Estimated by a model fitted to DFT

Calculations on Sc2O3(110) with a TiAl(101) overlayer with estimated r2SCAN+rVV10 (remark: this method failed a lab check: a work of adhesion's change between two substrates) yield a reversible work per unit area to separate the interface into two free surfaces of 1.6 J/m².
Calculations on SiO2(001) (P43212) on a scheelite CaWO4(001) substrate with estimated r2SCAN+rVV10 yield a work per unit area to separate the interface into two free surfaces of 2.2 J/m².
With estimated r2SCAN+rVV10, we obtain for cubic AuZn(111) on a tetragonal MnGa(001) substrate a work per unit area to separate the interface into two free surfaces of 3 J/m².
Calculations on cubic ZrC(100) on a C49 ZrSi2(001) substrate with estimated r2SCAN+rVV10 yield a work per unit area to separate the interface into two free surfaces of 2.3 J/m².
Calculations on F-43m GaP(110) on Fm-3m K2SiF6(111) with estimated r2SCAN+rVV10 yield a work per unit area to separate the interface into two free surfaces of 0.2 J/m².
With estimated r2SCAN+rVV10, we obtain for NiGe(111) with a RuAl(110) overlayer (remark: this method has passed no lab check, and failed one on pairs that react) a reversible work per unit area to separate the interface into two free surfaces of 3.7 J/m².
With estimated r2SCAN+rVV10, we obtain for Fd-3m YRh2(111) on Pm-3m SrTiO3(100) (remark: this method failed a lab check: work of separation) a work per unit area to separate the interface into two free surfaces of 2.3 J/m².
Calculations on hexagonal MgB2(10-11) on a hexagonal Cr2AlC(0001) substrate with estimated r2SCAN+rVV10 yield a work per unit area to separate the interface into two free surfaces of 4.3 J/m².
With estimated r2SCAN+rVV10, we obtain for Cmcm ZrGe2(010) on P63mc PbI2(0001) [4H polytype] (remark: this method failed a lab check: work of separation) a work per unit area to separate the interface into two free surfaces of 0.7 J/m².
With estimated r2SCAN+rVV10, we obtain for cubic BAs(110) on a hexagonal CaAgP(10-10) substrate a work per unit area to separate the interface into two free surfaces of 1.2 J/m².
With estimated r2SCAN+rVV10, we obtain for tetragonal AgAlSe2(110) on a tetragonal CuInS2(101) substrate a work per unit area to separate the interface into two free surfaces of 0.6 J/m².
With estimated r2SCAN+rVV10, we obtain for WC-type MoP(10-10) on a tetragonal Bi2O2Se(101) substrate (remark: this method failed a lab check: work of separation) a work per unit area to separate the interface into two free surfaces of 0.9 J/m².
With estimated r2SCAN+rVV10, we obtain for WSi2(110) with a Na(110) overlayer (remark: this method has passed no lab check, and failed one on pairs that react) a reversible work per unit area to separate the interface into two free surfaces of 1.4 J/m².
Calculations on pyrite-type CuS2(100) on a cubic MgRh2O4(100) substrate with estimated r2SCAN+rVV10 (remark: this method failed a lab check: work of separation) yield a work per unit area to separate the interface into two free surfaces of 2 J/m².
With estimated r2SCAN+rVV10, we obtain for orthorhombic NiSi(001) on an orthorhombic MoO3(100) substrate (remark: this method failed a lab check: work of separation) a work per unit area to separate the interface into two free surfaces of 1.6 J/m².
With estimated r2SCAN+rVV10, we obtain for tetragonal Pt3Ge(101) on a L12 HfIr3(111) substrate a work per unit area to separate the interface into two free surfaces of 4.7 J/m².
With estimated r2SCAN+rVV10, we obtain for β′-TaRu(110) on an orthorhombic BaAu2P4(001) substrate (remark: this method failed a lab check: work of separation) a work per unit area to separate the interface into two free surfaces of 3.4 J/m².
Calculations on CuPd(110) on WSi-ended W5Si3(110) (W5Si3 structure) with estimated r2SCAN+rVV10 (remark: this method has passed no lab check, and failed one on pairs that react) yield a reversible work per unit area to separate the interface into two free surfaces of 4.3 J/m².
Calculations on AuCu3-type TmIn3(110) on a spinel Ag2MoO4(110) substrate with estimated r2SCAN+rVV10 (remark: this method failed a lab check: work of separation) yield a work per unit area to separate the interface into two free surfaces of 2.4 J/m².
Calculations on P63/mmc MoS2(0001) on P-4m2 AlInAs2(112) [zincblende (110)] with estimated r2SCAN+rVV10 yield a work per unit area to separate the interface into two free surfaces of 0.2 J/m².
Calculations on C15 MgCu2(110) on a cubic AlAs(110) substrate with estimated r2SCAN+rVV10 (remark: this method failed a lab check: work of separation) yield a work per unit area to separate the interface into two free surfaces of 1.7 J/m².
Calculations on monoclinic Sr2Ru3O10(10-1) on a L21 Co2MnGe(100) substrate with estimated r2SCAN+rVV10 yield a work per unit area to separate the interface into two free surfaces of 3.8 J/m².
Calculations on cubic ScPt3(111) on a hexagonal Cr2AlC(0001) substrate with estimated r2SCAN+rVV10 yield a work per unit area to separate the interface into two free surfaces of 5.2 J/m².
With estimated r2SCAN+rVV10, we obtain for cubic LaSe(100) on a cubic ScSb(100) substrate a work per unit area to separate the interface into two free surfaces of 1.4 J/m².